Co2Ir2Pd (space group C2/m) by ML-r²SCAN → Im ε_inter at ħω = 0.5 eV 139
NbV3C4 (space group Cmmm) by ML-r²SCAN → reflectivity (633 nm) 47 %
Mn4CoIrGe2 (space group P6/m) by ML-r²SCAN → logarithmic derivative of the magnetic moment with respect to volume 0.8
BaO-terminated BaSnO3(001) with an Al(001) overlayer by ML-r2SCAN+rVV10 (remark: this method failed a lab check) → contact angle θ 102 °
HfPdSi (space group P-62m) by ML-r²SCAN → vibrational free energy F_vib at T = 298 K -14 meV atom⁻¹
TiVW2 (space group F-43m) by ML-r²SCAN → absorption cross section per particle volume (C_abs/V) for a small sphere immersed in water, 400 to 700 nm 11 μm²/μm³
MgAgIn6 (space group P-6m2) by ML-r²SCAN → bulk modulus 49 GPa
GaIn4P5 (space group Imm2) by ML-r²SCAN → highest longitudinal piezoelectric constant e 0.0 C/m2